Estimates, from a fitted model

Table. ML-estimated bulk modulus [GPa].
Pnma Gd₃Y₀.₀₆Ni₀.₉₄ is 43.4
K₂Ta₉S₁₁ is 71
Rb2Ce(PO4)2 is 47.3
La0.05Al0.95N is 195
Sm₁.₉₅Zr₂Ti₀.₀₅O₇ is 169
F4̄3m CuMnSi is 109
ScSbO₃ is 59
Na2TiSi3O9 is 78